Approximate values: calculated results with some random noise added.

Checked the approximate DFT-r2SCAN upper bound on the migration barrier (in all three dimensions) for migration of the sulfur interstitial in SiO2 (silicon dioxide) (P3221, α-quartz, charge state 0) and got 1.40 eV.
With exchange and correlation described by approximate DFT-r2SCAN, the upper bound on the migration barrier (in all three dimensions) for Ta migration by the interstitial mechanism in ZrSiO4 (I41/amd, zircon-type, charge +5) is 3.0 eV.
The approximate DFT-r2SCAN prediction for the upper bound on the migration barrier (in all three dimensions) of migration of the palladium interstitial in GaN (gallium(III) nitride) (charge state +2, unpaired electrons: 2) (remark: If the spin changes on the way, to 0 unpaired electrons, the barrier in r2SCAN could be as low as 0.41 eV; If the spin changes on the way, to 0 unpaired electrons, the barrier in HSE06 could be as low as 0.44 eV) is 1.00 eV.
Density functional theory with approximate DFT-r2SCAN puts the upper bound on the migration barrier (in all three dimensions) for the gold–vacancy pair moving on the titanium sublattice in TiSi2 (titanium disilicide) (Fddd, C54) at 4.4 eV.
Modelling migration of the potassium interstitial in HfO2 (hafnium dioxide) (P21/c, monoclinic, charge state +1) with approximate DFT-r2SCAN, one finds that the upper bound on the migration barrier (in all three dimensions) is about 2.87 eV.
Modelling migration of the tin interstitial in GeO2 (germanium oxide) (P42/mnm, rutile, charge state +4) with approximate DFT-r2SCAN, one finds that the upper bound on the migration barrier (in all three dimensions) is about 2.9 eV.
With approximate DFT-r2SCAN, the upper bound on the migration barrier (in all three dimensions) for migration of the antimony interstitial in YF3 (yttrium trifluoride) (Pnma, orthorhombic, charge state +3) is 1.84 eV.
Approximate DFT-r2SCAN predicts the upper bound on the migration barrier (in all three dimensions) for the indium–vacancy pair moving on the hafnium sublattice in HfO2 (hafnium dioxide) (P21/c, monoclinic, charge state -5) (remark: The guest and the vacancy have formal charges of one sign, so they may repel, and be kept together only by the definition) to be 3.8 eV.
